Estimates for ideal, clean interfaces

marcasite-type CuSe2 (101)/cubic NiMnSb (100) interface; ML-predicted r²SCAN+rVV10; work of separation 2.15 J/m²
cubic CoAl (110)/trigonal SrMg2N2 (10-11) interface; ML-predicted r²SCAN+rVV10 (remark: this method failed a lab check: work of separation); work of separation 1.05 J/m²
tetragonal Fe2B (001)/hexagonal Ho (0001) interface; ML-predicted r²SCAN+rVV10; work of separation 4.01 J/m²
R-3c AlF3(01-12) on F-43m BN(110); ML-predicted r²SCAN+rVV10; work of separation 0.57 J/m²
Pm-3m LaCd(110) on P4mm BaTiO3(110); ML-predicted r²SCAN+rVV10 (remark: this method failed a lab check: work of separation); work of separation 2.33 J/m²
α2-Ti3Al (10-10)/fcc Al (100) interface; ML-predicted r²SCAN+rVV10; work of separation 3.54 J/m²
tetragonal GeO2 (101)/paraelectric BaAl2O4 (0001) interface; ML-predicted r²SCAN+rVV10; work of separation 2.13 J/m²
cubic Ge (111)/orthorhombic Ag2SeO4 (011) interface; ML-predicted r²SCAN+rVV10; work of separation 1.07 J/m²
hexagonal Co (10-11)/hexagonal WSe2 (0001) interface; ML-predicted r²SCAN+rVV10 (remark: this method failed a lab check: work of separation); work of separation 0.9 J/m²
Al (001) on top of N-terminated Ti3AlN (111); ML-predicted r²SCAN+rVV10 (remark: this method has passed no lab check, and failed one on pairs that react); work of separation 2.4 J/m²
tetragonal TaO2 (101)/orthorhombic Nb5B6 (010) interface; ML-predicted r²SCAN+rVV10; work of separation 3.13 J/m²
FeB-type ZrGe (010)/fcc Pd (111) interface; ML-predicted r²SCAN+rVV10; work of separation 4.03 J/m²
hexagonal Ti (10-10)/orthorhombic Co2Si (100) interface; ML-predicted r²SCAN+rVV10; work of separation 6.07 J/m²
B2 VTc (111)/bcc Cs (111) interface; ML-predicted r²SCAN+rVV10; work of separation 0.89 J/m²
cubic NaF (100)/orthorhombic BaCO3 (001) interface; ML-predicted r²SCAN+rVV10; work of separation 0.4 J/m²
tetragonal TiAl3 (101)/trigonal InSiTe3 (0001) interface; ML-predicted r²SCAN+rVV10 (remark: this method failed a lab check: work of separation); work of separation 1.35 J/m²